Learned estimates of DFT results for possibly hypothetical materials (not first-principles results):

With ML-HSE, we obtain for Ca3Ag6SnGe2Se12 [P-3] an electronic part of the relative permittivity (ε_el) of 7.4.
With ML-HSE, we obtain for NiBeO2 [Pnma] an electronic part of the relative permittivity (ε_el) of 4.0.